# Approximate values from a learned model for real and hypothetical materials

crystal & functional & remark & electron tunneling barrier [eV] \\
\hline
amorphous Ta0.9Al0.1O1.75N0.44 on GaN & ML-r²SCAN with hybrid band edges & a learned potential made the glass; this method failed a lab check & 0.88 \\
a-La$_2$O$_3$/InSb stack & ML-r²SCAN with hybrid band edges & a learned potential made the glass; this method failed a lab check & 3.17 \\
a-Nd$_{0.7}$N$_{0.3}$O$_{1.8}$/GaN stack & ML-r²SCAN with hybrid band edges & a learned potential made the glass; this method failed a lab check; 4f levels left out & 1.46 \\
amorphous Ga0.8Al0.2O1.5 on 4H-SiC & ML-r²SCAN with hybrid band edges & a learned potential made the glass; this method failed a lab check & -0.76 \\
a-Ta$_{0.9}$Hf$_{0.1}$O$_{2.45}$/Ge stack & ML-r²SCAN with hybrid band edges & a learned potential made the glass; this method failed a lab check & 1.67 \\
amorphous AlLaO3 on monolayer MoS2 & ML-r²SCAN with hybrid band edges & a learned potential made the glass; this method failed a lab check & 3.42 \\
a-Tm$_{0.8}$Tb$_{0.2}$O$_{1.5}$/WSe$_2$ monolayer stack & ML-r²SCAN with hybrid band edges & a learned potential made the glass; this method failed a lab check; 4f levels left out & 2.54 \\
a-Sm$_{0.8}$Ta$_{0.2}$O$_{1.7}$/Si stack & ML-r²SCAN with hybrid band edges & a learned potential made the glass; this method failed a lab check; 4f levels left out & 1.62 \\